Estimates, from a fitted model

For each compound: ML-estimated atomic volume [Å³]; ML-estimated Debye temperature [kelvins]
Rb2NaP5H10O19 11.94 348
NaY2Ti2V2O5 12.77 459
CdIn2GeN4 (I-42m) 14.24 414
Ti3S 15.43 397
KHo(CO3)2 12.97 372
ScPr2TaO7 13.44 446
Tm2FeGaS6 (Pnma) 20.7 284
ZnH6Ti2N5F4 9.42 440
CsCu2BiF8 15.82 239
ScSi7Pd3 15.63 436
Zn3GeBi2Te6Se2 29.5 175
KMgCl3 24.2 293
Rb2LiNbSe4 (P-1) 31.9 146
H2TeCrS6 19.71 231
KCr2FeSb5S12 22.4 245
MnAs2H11C3NO8 10.31 299
CuMoH8Li2N2O4 8.91 409
SmAgSi2 19.18 381
KTlI4 42.8 94.2
CsGaI4 45.8 102
CuCl0.6I0.4F10 (P2_1/c) 14.30 196
Cl4Na2S2W 25.1 169
Eu3Cu4BiO10 12.49 368
Si21H21Br4N3O6Zn2 16.35 296
Sc2CuSi3Rh4O16 11.13 492
LiAlC4O8 11.33 471
H6RhTi6BrS2O2 (P-1) 11.49 429
Ca0.53Sr0.47ZrO3 13.32 560
SbPIr 18.25 393
CaMnAs2O7 12.86 406
GdBi5 31.4 120
Ta2Fe 15.63 312